La<sub>6</sub>Ni<sub>2</sub>SbTe<sub>3</sub> [C2/m]
functional: ML-r2SCAN+rVV10
reflectance (633 nm): 30.8 %

ScZr<sub>2</sub>Rh [Immm]
functional: ML-r²SCAN
reflectance (633 nm): 58.8 %

Zr2ZnAl [Cmmm]
functional: ML-r²SCAN
reflectance (633 nm): 51.5 %

YMg<sub>4</sub>La<sub>2</sub> [P4<sub>2</sub>/mnm]
functional: ML-r²SCAN
reflectance (633 nm): 64.9 %

Ba2Ca4Al21Cu36 [Amm2]
functional: ML-r²SCAN
reflectance (633 nm): 63.3 %

NiGeP [Pmn2<sub>1</sub>]
functional: ML-r²SCAN
reflectance (633 nm): 53.1 %

Cu2Au5Ga3 [Ibam]
functional: ML-r²SCAN
reflectance (633 nm): 73.3 %

Ta<sub>2</sub>Hf<sub>3</sub>N<sub>4</sub> [P-3m1]
functional: ML-r²SCAN
reflectance (633 nm): 62.4 %